Estimates, from a fitted model

# ML-estimated volume per atom [Å^3]; ML-estimated ΔH_f [eV per atom]
In-Au compound In3Au is 23 -0.15
Ag3B6S10I is 19.5 -0.42
AlCuH8C3.36Zr0.64Cl4 is 14.5 -0.57
NaSn3P3 is 25 -0.27
Ag2Cs1.9Rb0.1S4Ti is 27 -1.13
Ag4F12Zn3 is 12.9 -1.88
Al-In-Mg-Zn compound Al0.891In0.009Mg0.03Zn0.07 is 17.2 -0.05
BiAl3As2H6O14 is 9.6 -1.88
SnCl [P42/ncm] is 29 -0.78
Fe-Ni-Co compound FeNi2.4Co0.6 is 11.3 -0.10
Ce-Zn-Al compound Ce2Zn5Al is 20 -0.42
ScPO3 is 13.5 -3.05
Ba4SiP2O11 is 15.6 -3.26
Rb5GeAs3 is 35 -0.52
rubidium ruthenium sulfide Rb2RuS15 is 26 -0.39
Lu2SO6 [P2/c, no. 13] is 11.7 -3.00